Machine-learning estimates, not calculations

| Formula | Theory | Remark | Work of separation [J/m²] |
|---|---|---|---|
| AuSn (0001) (P63/mmc) deposited on Sb2Te3 (0001) (R-3m) | ML-predicted r²SCAN+rVV10 | this method failed a lab check: work of separation | 0.95 |